Q: What does ML-r²SCAN+rVV10 with HSE06 band edges give for cubic RuAl (110) on top of cubic BaF2 (111) (remark: this method failed a lab check)?
A: The n-type Schottky barrier height is 2.98 eV.

Task: estimate the ML-r²SCAN+rVV10 with HSE06 band edges result for cubic MgAu (110) on top of rhombohedral RbLuO2 (0001) (remark: this method failed a lab check).
Answer: n-type Schottky barrier height 4.45 eV

Task: estimate the ML-r²SCAN+rVV10 with HSE06 band edges result for L12 HfIr3 (111) on top of orthorhombic CaSc2O4 (001) (remark: this method failed a lab check).
Answer: n-type Schottky barrier height 1.85 eV

Task: estimate the ML-r²SCAN+rVV10 with HSE06 band edges result for orthorhombic ScSi (001) on top of cubic ZrO2 (111) (remark: this method failed a lab check).
Answer: n-type Schottky barrier height 0.83 eV

Task: estimate the ML-r²SCAN+rVV10 with HSE06 band edges result for P63/mmc RhTe(10-10) on Pmc21 AlInN2(010) [wurtzite (10-10)] (remark: this method failed a lab check).
Answer: n-type Schottky barrier height 0.79 eV

Q: What does ML-r²SCAN+rVV10 with HSE06 band edges give for delafossite PtCoO2 (0001) on top of rhombohedral YOF (0001) (remark: this method failed a lab check)?
A: The n-type Schottky barrier height is 3.03 eV.

Q: What does ML-r²SCAN+rVV10 with HSE06 band edges give for fcc Ni (111) on top of trigonal Nd2O2Se (0001) (remark: this method failed a lab check; 4f levels left out)?
A: The n-type Schottky barrier height is 1.30 eV.

Q: What does ML-r²SCAN+rVV10 with HSE06 band edges give for C15 MgCu2 (100) on top of tetragonal GeO2 (100) (remark: this method failed a lab check)?
A: The n-type Schottky barrier height is 0.01 eV.

Task: estimate the ML-r²SCAN+rVV10 with HSE06 band edges result for orthorhombic AuSn4 (010) on top of chalcopyrite AgInTe2 (001) (remark: this method failed a lab check).
Answer: n-type Schottky barrier height 0.44 eV

Q: What does ML-r²SCAN+rVV10 with HSE06 band edges give for tetragonal MoSi2 (110) on top of InSe (0001) (P63/mmc) (remark: this method failed a lab check)?
A: The n-type Schottky barrier height is -0.22 eV.

Task: estimate the ML-r²SCAN+rVV10 with HSE06 band edges result for Pm-3m MgPd(100) on R-3c Ga2O3(01-12) (remark: this method failed a lab check).
Answer: n-type Schottky barrier height 0.75 eV

Task: estimate the ML-r²SCAN+rVV10 with HSE06 band edges result for Pnma Cr3C2(100) on F-43m AlAs(110) (remark: this method failed a lab check).
Answer: n-type Schottky barrier height 0.76 eV

Task: estimate the ML-r²SCAN+rVV10 with HSE06 band edges result for cubic LaRh2 (110) on top of benitoite-type BaTiSi3O9 (11-20) (remark: this method failed a lab check).
Answer: n-type Schottky barrier height 0.84 eV

Task: estimate the ML-r²SCAN+rVV10 with HSE06 band edges result for cubic YMg (110) on top of tetragonal AlInP2 (100) [zincblende (110)] (remark: this method failed a lab check).
Answer: n-type Schottky barrier height 0.75 eV

Task: estimate the ML-r²SCAN+rVV10 with HSE06 band edges result for Fm-3m Rh(100) on P63/mmc GaS(0001) (remark: this method failed a lab check).
Answer: n-type Schottky barrier height 0.84 eV

Task: estimate the ML-r²SCAN+rVV10 with HSE06 band edges result for cubic Sc3InN (100) on top of wolframite InNbO4 (010) (remark: this method failed a lab check).
Answer: n-type Schottky barrier height 0.70 eV